Estimated by a model fitted to DFT

Q: What does estimated HSE06 give for a single Na interstitial directly beside a single Cl atom replacing N in cubic BN?
A: The binding energy (attraction positive) for Cl_N(0) + Na_i(0) → Cl_N–Na_i(0) is 1.23 eV.

Task: estimate the estimated HSE06 result for a complex of Be at a Hf site and a missing O atom in HfZrO4 (Pc) (an ordered alloy) (remark: shallow levels aren't counted).
Answer: thermodynamic charge transition level (+2/0) from the valence band 1.17 eV